Output of a DFT surrogate (not simulated directly)

BaNiF<sub>6</sub>(11-20) (R-3m) deposited on TmNiSb(110) (F-43m) by ML-r²SCAN+rVV10 with HSE06 band edges (remark: 4f levels left out) -> ΔE<sub>v</sub> (BaNiF<sub>6</sub> relative to TmNiSb) -3.6 eV
Na<sub>3</sub>AgO<sub>2</sub>(001) (Ibam) deposited on Si(100) (Fd-3m) by ML-r²SCAN+rVV10 with HSE06 band edges -> ΔE<sub>v</sub> (Na<sub>3</sub>AgO<sub>2</sub> relative to Si) -0.8 eV
AcBr<sub>3</sub>(10-10) (P6<sub>3</sub>/m) deposited on CuGaS<sub>2</sub>(101) (I-42d) by ML-r²SCAN+rVV10 with HSE06 band edges -> ΔE<sub>v</sub> (AcBr<sub>3</sub> relative to CuGaS<sub>2</sub>) -2.0 eV
KF(100) (Fm-3m) deposited on GdNbO<sub>4</sub>(010) (C2/c) by ML-r²SCAN+rVV10 with HSE06 band edges (remark: 4f levels left out) -> ΔE<sub>v</sub> (KF relative to GdNbO<sub>4</sub>) -1.7 eV